Approximate values from a learned model:

| formula | space group | case | method | migration energy [eV] |
|---|---|---|---|---|
| AgInO2 | R-3m | Ag migration by the interstitial mechanism, charge: 1, path: the easiest | ML-r²SCAN on a learned potential's paths | 0.01 |
| strontia | Fm-3m, #225 | O diffusion via vacancies, ion charge: -2, path: the easiest | ML-r²SCAN on a learned potential's paths | 1.65 |
| Ca2Li2AsN | Pnma, #62 | Li diffusion via vacancies, ion charge: 2, path: the easiest | ML-HSE06 on a learned potential's paths | 0.61 |
| lanthanum gallium oxide | R-3c, #167 | interstitial La (La_i) diffusion, ion charge: 3, path: the easiest | ML-r²SCAN on a learned potential's paths | 0.59 |
| Ga2FePdPt4 | P1 | Pt migration by the interstitial mechanism, path: the easiest | ML-r²SCAN on a learned potential's paths | 0.57 |
| AgCa2I5 | C2/m, #12 | I diffusion via vacancies, ion charge: -1, path: the easiest | ML-r²SCAN on a learned potential's paths | 0.56 |
| AcGeBO5 | C2/m, #12 | interstitial Ac (Ac_i) diffusion, ion charge: 2, path: the easiest | ML-r²SCAN on a learned potential's paths | 1.43 |
| Y3Ag2In | P4/mmm | Y migration by the vacancy mechanism, path: the easiest | ML-r²SCAN on a learned potential's paths | 0.78 |
| NbInSr2O6 | Fm-3m, #225 | Sr diffusion via vacancies, ion charge: 2, path: the easiest | ML-HSE06 on a learned potential's paths | 2.87 |
| SnTi | Cmcm, #63 | Sn diffusion via vacancies, path: the easiest | ML-r²SCAN on a learned potential's paths | 0.43 |
| AuCaGe | P63/mmc, #194 | interstitial Ge (Ge_i) diffusion, path: the easiest | ML-r²SCAN+rVV10 on a learned potential's paths | 0.41 |
| InCo | C2/m, #12 | Co diffusion via vacancies, path: the easiest | ML-r²SCAN on a learned potential's paths | 1.33 |